Machine-learning estimates, not calculations

Within estimated r2SCAN+rVV10, the Na (110)–N-terminated MoN (112̄0) interface (remark: this method has passed no lab check, and failed one on pairs that react) is found to have an interface separation energy of 1.49 J m-2.